Estimates for ideal, clean interfaces

Task: estimate the estimated r2SCAN+rVV10 result for cubic LaSn$_3$(100)/monoclinic CoGe(100).
Answer: ideal work of separation 2 J/m^2

Task: estimate the estimated r2SCAN+rVV10 result for the Si$_2$N$_2$O(010)–La(001) interface (remark: this method failed its lab check).
Answer: ideal work of separation 2.7 J/m^2

Q: What does estimated r2SCAN+rVV10 give for trigonal Ta$_2$C(0001)/hexagonal Ti(0001)?
A: The ideal work of separation is 5.1 J/m^2.

Task: estimate the estimated r2SCAN+rVV10 result for P-3m1 SrMg2Sb2(0001) on P63/mmc SrIn2P2(0001).
Answer: ideal work of separation 1 J/m^2

Task: estimate the estimated r2SCAN+rVV10 result for Im-3m Fe(100) on Fd-3m NdMg2(100).
Answer: ideal work of separation 2.8 J/m^2

Task: estimate the estimated r2SCAN+rVV10 result for tetragonal NbPd$_3$(112)/cubic Ir(110).
Answer: ideal work of separation 4.8 J/m^2

Task: estimate the estimated r2SCAN+rVV10 result for hexagonal Ti$_2$AlC(0001)/cubic V$_3$Sn(111).
Answer: ideal work of separation 4 J/m^2

Task: estimate the estimated r2SCAN+rVV10 result for hexagonal Mg(10$\bar{1}$0)/tetragonal Hf$_2$Ge(211).
Answer: ideal work of separation 2.1 J/m^2

Task: estimate the estimated r2SCAN+rVV10 result for cubic ZrRh$_3$(111)/cubic CdTe(111)B (remark: this method failed a lab check: work of separation).
Answer: ideal work of separation 2.1 J/m^2

Q: What does estimated r2SCAN+rVV10 give for Pnma SnS(100) on F-43m AlP(111)A?
A: The ideal work of separation is 0.7 J/m^2.

Task: estimate the estimated r2SCAN+rVV10 result for fcc Rh(111)/antifluorite Ir$_2$P(110).
Answer: ideal work of separation 4.3 J/m^2

Q: What does estimated r2SCAN+rVV10 give for the Sc-terminated ScB$_2$(0001)–Be(0001) interface (remark: this method has passed no lab check, and failed one on pairs that react)?
A: The ideal work of separation is 3.2 J/m^2.

Task: estimate the estimated r2SCAN+rVV10 result for hexagonal Zn(0001)/anti-ThCr2Si2-type Gd$_2$BiO$_2$(101).
Answer: ideal work of separation 0.8 J/m^2

Q: What does estimated r2SCAN+rVV10 give for trigonal Ti$_6$O(0001)/fcc Co(110)?
A: The ideal work of separation is 5.5 J/m^2.

Task: estimate the estimated r2SCAN+rVV10 result for monoclinic MgV$_2$O$_6$(001)/monoclinic BiO$_2$(001).
Answer: ideal work of separation 0.7 J/m^2

Task: estimate the estimated r2SCAN+rVV10 result for I4/mmm Gd2BiO2(103) on P63/mmc Cd(0001).
Answer: ideal work of separation 0.6 J/m^2

Q: What does estimated r2SCAN+rVV10 give for fluorite-type PtIn$_2$(110)/ferroelectric orthorhombic ZrO$_2$(110) (remark: this method failed a lab check: work of separation)?
A: The ideal work of separation is 0.9 J/m^2.

Task: estimate the estimated r2SCAN+rVV10 result for tetragonal Sn(110)/L-Mg$_2$NF(101) (remark: this method failed a lab check: work of separation).
Answer: ideal work of separation 0.7 J/m^2

Task: estimate the estimated r2SCAN+rVV10 result for cubic HfRu(111)/orthorhombic Pt$_3$Ge$_2$(101).
Answer: ideal work of separation 4 J/m^2

Task: estimate the estimated r2SCAN+rVV10 result for P6/mmm LaZn5(11-21) on Pm-3n V3Sb(110).
Answer: ideal work of separation 3.7 J/m^2

Q: What does estimated r2SCAN+rVV10 give for the KTaO$_3$(110)–TiAl(101) interface (remark: this method failed a lab check: a work of adhesion's change between two substrates)?
A: The ideal work of separation is 1.6 J/m^2.

Q: What does estimated r2SCAN+rVV10 give for C2/m TaAs2(20-1) on P-3m1 La2O2Se(0001) (remark: this method failed a lab check: work of separation)?
A: The ideal work of separation is 0.9 J/m^2.

Task: estimate the estimated r2SCAN+rVV10 result for cubic Pd$_{13}$Te$_3$(111)/CsCl-type HoHg(111).
Answer: ideal work of separation 3.8 J/m^2

Task: estimate the estimated r2SCAN+rVV10 result for the Bi$_2$O$_3$(010)–Cu(111) interface (remark: this method failed a lab check: a work of adhesion's change between two substrates).
Answer: ideal work of separation 0.7 J/m^2

Q: What does estimated r2SCAN+rVV10 give for P4/mmm TiAl(101) on Fm-3m K2SiF6(111) (remark: this method failed a lab check: work of separation)?
A: The ideal work of separation is 0.3 J/m^2.

Task: estimate the estimated r2SCAN+rVV10 result for hexagonal LiPd(10$\bar{1}$0)/orthorhombic SrSnO$_3$(001) (remark: this method failed a lab check: work of separation).
Answer: ideal work of separation 1.8 J/m^2

Q: What does estimated r2SCAN+rVV10 give for fcc Cu(111)/tetragonal Ni$_3$P(110)?
A: The ideal work of separation is 3.1 J/m^2.

Task: estimate the estimated r2SCAN+rVV10 result for tetragonal NbTe$_4$(100)/β-WP$_2$(010).
Answer: ideal work of separation 0.4 J/m^2

Q: What does estimated r2SCAN+rVV10 give for tetragonal MoSi$_2$(101)/rhombohedral Ni$_3$C(10$\bar{1}$4)?
A: The ideal work of separation is 4.6 J/m^2.

Q: What does estimated r2SCAN+rVV10 give for Mg(0001) on MoO2(−101) (tugarinovite structure) (remark: this method has passed no lab check, and failed one on pairs that react)?
A: The ideal work of separation is 2.1 J/m^2.

Q: What does estimated r2SCAN+rVV10 give for cubic Laves phase PrPt$_2$(110)/monoclinic Pd$_5$B$_2$(100)?
A: The ideal work of separation is 3.1 J/m^2.

Task: estimate the estimated r2SCAN+rVV10 result for Pm-3m Ca3BiN(110) on R-3m Sr2NI(0001).
Answer: ideal work of separation 0.4 J/m^2